LiY2SbO6 (No. 146) / ML-HSE06 / estimated energy band gap 5.65 eV
C10H4O4Pb (No. 145) / ML-HSE06 / estimated energy band gap 3.79 eV